Task: estimate the ML-r2SCAN with HSE06 band edges result for N on O's site in ScInO3 (space group R-3) (remark: further charges may be stable).
Answer: acceptor ionization energy (0/-) 2.32 eV

Q: What does ML-r2SCAN+rVV10 give for La2N3Sm (space group P-3m1) (remark: 4f levels left out)?
A: The estimated electronic band gap is 0.32 eV.

Task: estimate the ML-r2SCAN result for the Ta3Sn/AlGaAs2(110) metal-semiconductor junction.
Answer: interfacial energy per unit area (γ_int) 0.93 J m⁻²

Q: What does ML-r2SCAN+rVV10 give for amorphous Ta63Ti28Hf9 oxide (remark: a learned potential made the glass)?
A: The E_form is -3.15 eV per atom.

Q: What does ML-HSE06 + SOC give for the junction between AlGaP (Al fraction 0.125) and AlGaP (Al fraction 0.0625), coherently strained to (001)-oriented GaAs (remark: this method failed a lab check)?
A: The ΔEv (Al0.125Ga0.875P relative to Al0.0625Ga0.9375P) is -0.04 eV.

Task: estimate the ML-r2SCAN result for AuRhS4Si(2 1 1) surface (space group Imma) (from the bulk band edges).
Answer: ionisation energy 5.64 eV

Q: What does ML-r2SCAN give for (Zr,V)Ox-inserted amorphous SiO2/HfO2 (inserted cations: 75% Zr, 25% V) (remark: a learned potential made the glass; this method failed a lab check; the HfO2 is largely crystalline)?
A: The shift in threshold voltage is -0.144 V.

Q: What does ML-r2SCAN+rVV10 give for ZrPtGe(100)/Ag2HgSiS4(110) (Pmn21) (remark: this method failed a lab check)?
A: The work of interfacial separation is 2.44 J m⁻².

Task: estimate the ML-r2SCAN+U result for VGaAsBr4Cl2 (space group P1).
Answer: estimated electronic band gap 2.04 eV

Task: estimate the ML-r2SCAN+U result for AgFeO6Si2 (space group C2/c).
Answer: hole effective mass mp* 8.2 m_0

Q: What does ML-r2SCAN+rVV10 give for HgNi2Se4Sn (space group I-42m)?
A: The rigidity modulus is 18.3 GPa.

Task: estimate the ML-r2SCAN result for Co3Sc2Zn (space group R-3m).
Answer: bare plasma frequency ωpl 3.87 eV

Q: What does ML-HSE06 give for AuBrF (space group P-1)?
A: The estimated electronic band gap is 1.21 eV.

Task: estimate the ML-HSE06 result for Ge_Hf in Ba2GeHfO6 (space group P4mm) (remark: further charges may be stable).
Answer: acceptor ionization energy (0/-) 4.04 eV

Q: What does ML-r2SCAN with HSE06's shift give for amorphous Ge20As6Te35S39 (remark: a learned potential made the glass; this method failed a lab check)?
A: The estimated Tauc gap is 1.02 eV.

Task: estimate the ML-r2SCAN result for CuGa5Hf2 (space group P4/mmm).
Answer: bare plasma frequency ωpl 5.75 eV

Q: What does ML-r2SCAN, quasi-harmonic to first order give for Ba2Ge3Si (space group Imm2)?
A: The mean linear thermal expansion coefficient at room temperature from r2SCAN is 17.2 ×10⁻⁶ K⁻¹.

Task: estimate the ML-r2SCAN result for Ga2Mg2O5 (space group C2/m) (temperature: 300).
Answer: direction-averaged phonon thermal conductivity of the isotopically pure crystal at room temperature from the Boltzmann transport equation with r2SCAN 13.2 W m-1 K-1

Task: estimate the ML-HSE06 result for In2Ga6Te5Se5 (space group I212121).
Answer: estimated electronic band gap 1.57 eV

Task: estimate the ML-r2SCAN+rVV10 result for Mg7Be15CdTe23 (space group Imm2).
Answer: bulk modulus 51.2 GPa

Task: estimate the ML-r2SCAN result for CuGe2NiY (space group I-4m2).
Answer: rigidity modulus 59 GPa

Q: What does ML-r2SCAN give for Ni2O7Sc2(3 1 0) surface (space group Fd-3m)?
A: The ionisation energy is 5.95 eV.

Q: What does ML-r2SCAN+rVV10 give for Mg2MnMoO6 (space group P21)?
A: The ΔHf is -2.47 eV per atom.

Task: estimate the ML-r2SCAN+rVV10 with HSE06 band edges result for the TaN(10-10) (P-6m2)/Ge2Sb2Te5(0001) interface (remark: this method failed a lab check).
Answer: electron barrier height 0.56 eV

Task: estimate the ML-r2SCAN+rVV10 result for AgMg(110) on top of WSi2(101) (molybdenum disilicide type) (remark: this method failed a lab check).
Answer: work of separation (WoS) 2.32 J m⁻²

Q: What does ML-r2SCAN give for B2Mn2Rh (space group Cmmm)?
A: The bare plasma frequency ωpl is 4.06 eV.

Q: What does ML-r2SCAN give for Ca2Pd6SrZn6 (space group Pmn21)?
A: The estimated electronic band gap is 0.00 eV.

Task: estimate the ML-r2SCAN+rVV10 with HSE06 band edges result for Pm on Ni's site in Hf2Ni2GaAs (space group I-42d) (remark: further charges may be stable; 4f levels left out).
Answer: acceptor ionization energy (0/-) 0.64 eV

Q: What does ML-HSE06 give for Bi2MnS4 (space group Fd-3m)?
A: The estimated electronic band gap is 2.16 eV.

Q: What does ML-r2SCAN give for Co3Si2W3Y2 (space group Cm)?
A: The orientation-averaged linear expansion coefficient α(300 K) is 7.0 ×10⁻⁶ K⁻¹.

Q: What does ML-r2SCAN+rVV10 give for amorphous Hf62Co29La9 oxynitride with 24% N (remark: a learned potential made the glass)?
A: The E_form is -2.83 eV per atom.

Task: estimate the ML-r2SCAN+rVV10 with HSE06 band edges result for the MgH2(100)/KBr(110) interface.
Answer: ΔEv (MgH2 relative to KBr) 0.60 eV